Estimates, from a fitted model

# ML-estimated band gap energy [eV]
In0.9Ga0.1As: 0.48
Ga₂CaH₈: 5.3
WCeKSe₂S₂: 1.1
Sn₂AlSb₂BrCl₄: 2.3
KCd(NdO2)3: 4.1
Li₀.₉K₀.₁I [Fm3̄m]: 5.9
BaSiS4Pb [P21/m]: 2.8
Ga₅Sn₀.₇Ge₀.₃Sb₃Te: 0.62
Hg₃Rb₂S₄ [Fmmm]: 2.6
In₂Na₈O₇ [P2₁/c]: 3.0
Al₀.₈Y₀.₂N: 4.5
GaCuSTe [I4̄2d]: 1.8
Na0.3Ag0.7AsSe2: 1.7
PbTe0.5Se0.07S0.28O0.15: 0.53
Al₀.₉₄Hf₀.₀₆As: 2.1
Cu₀.₉Li₀.₁CoSbS₃: 1.0
FeEu₃S₄Cl: 1.4
TaRhBr8: 1.7
SnH₅CI₁.₉Br₁.₁P₂: 2.0
La4C4Se3: 1.6
InTaBa₂S₃O₃: 2.5
CaMn₁.₃₈Zn₀.₆₂As₂: 1.0
K₀.₂Rb₀.₈I: 5.6
Gd₀.₉₈Eu₀.₀₂H₃O₃: 5.7
Ga₃InSb₄ [P4̄3m]: 0.48
Mg₂Ge₃O₈: 5.3
BiTl₂Sb₂S₇: 1.4
V₄Sr₃Ba₂O₁₅: 3.4
CaBr₂O₆: 5.4
Na₃K₄Cl₇: 8.3
CuGa₀.₃₁In₀.₆₉Te₂: 1.1
Sn₂Ag₂Ba₃Se₈: 1.6